monoclinic Al1 Be1 F7 Mn1 [P2₁/c, #14]
functional: ML-HSE06
crystallographic density Dx: 3.3 g/cm³

orthorhombic Ge2 Ir1 O32 Sb1 Sn12 [Fmmm, #69]
functional: ML-HSE06
crystallographic density Dx: 7.2 g/cm³